| Crystal | Symmetry | Case | Method | Remark | Formation energy with Fermi level in mid gap [eV] |
|---|---|---|---|---|---|
| Mg3N2 | Ia-3 | S on Mg's site, in the growth that favours it most | ML-r²SCAN with HSE06 band edges | further charges may be stable | 4.21 |
| KTl2F8 | C2/m | interstitial Tl, in the growth that favours it most | ML-r²SCAN+rVV10 with HSE06 band edges | further charges may be stable | -0.41 |